At the ML-DFT-r2SCAN level, In4KSc3 (#65) shows an unscreened Drude plasma frequency ħω_p of 2.8 eV.

At the ML-r2SCAN+rVV10 level, Sr3Cu2Ge3 (Cmcm) shows an unscreened Drude plasma frequency ħω_p of 2.7 eV.

At the ML-DFT-r2SCAN level, SrZnGaSi4Au3 (R-3m) shows an unscreened Drude plasma frequency ħω_p of 4.0 eV.

At the ML-DFT-r2SCAN level, MoN6Sc5 (#12) shows an unscreened Drude plasma frequency ħω_p of 1.7 eV.

According to ML-DFT-r2SCAN, OPd6Sb (#36) has an unscreened Drude plasma frequency ħω_p of 3.1 eV.

At the ML-DFT-r2SCAN level, Pd2ZnZr2 (#63) shows an unscreened Drude plasma frequency ħω_p of 3.3 eV.

According to ML-DFT-r2SCAN, Cu4TaV3 (#47) has an unscreened Drude plasma frequency ħω_p of 3.9 eV.

At the ML-DFT-r2SCAN level, BaGe2Ir4Sr (#187) shows an unscreened Drude plasma frequency ħω_p of 4.1 eV.

According to ML-r2SCAN+rVV10, BiCaPt2Sb (#11) has an unscreened Drude plasma frequency ħω_p of 4.0 eV.

According to ML-DFT-r2SCAN, AgCu2F6 (#65) has an unscreened Drude plasma frequency ħω_p of 1.3 eV.

According to ML-DFT-r2SCAN, IrRh3Zn2 (#123) has an unscreened Drude plasma frequency ħω_p of 5.4 eV.

At the ML-DFT-r2SCAN level, Be2CuIn4Ti3 (#65) shows an unscreened Drude plasma frequency ħω_p of 2.7 eV.

At the ML-DFT-r2SCAN level, AgGa2Mg6 (#12) shows an unscreened Drude plasma frequency ħω_p of 6.6 eV.

According to ML-DFT-r2SCAN, AlCTa2 (#160) has an unscreened Drude plasma frequency ħω_p of 4.9 eV.

According to ML-DFT-r2SCAN, PtRh2Sn (#59) has an unscreened Drude plasma frequency ħω_p of 4.3 eV.

At the ML-DFT-r2SCAN level, B3CCr12Si8 (#69) shows an unscreened Drude plasma frequency ħω_p of 2.0 eV.

At the ML-DFT-r2SCAN level, Au2Co2MgSe9 (#191) shows an unscreened Drude plasma frequency ħω_p of 2.1 eV.

At the ML-DFT-r2SCAN level, AlMn2Zn (#123) shows an unscreened Drude plasma frequency ħω_p of 4.6 eV.

According to ML-DFT-r2SCAN, Ca4Ga5Mg2 (#71) has an unscreened Drude plasma frequency ħω_p of 3.9 eV.

According to ML-DFT-r2SCAN, FeMn3V4 (#47) has an unscreened Drude plasma frequency ħω_p of 4.5 eV.

At the ML-DFT-r2SCAN level, Ga2ZnZr (#123) shows an unscreened Drude plasma frequency ħω_p of 5.9 eV.

At the ML-DFT-r2SCAN level, Ga11Y8Zn3 (#166) shows an unscreened Drude plasma frequency ħω_p of 3.2 eV.

According to ML-DFT-r2SCAN, Au6Bi2Si (#225) has an unscreened Drude plasma frequency ħω_p of 6.2 eV.

According to ML-DFT-r2SCAN, Cu4AgBe (Cmcm) has an unscreened Drude plasma frequency ħω_p of 7.5 eV.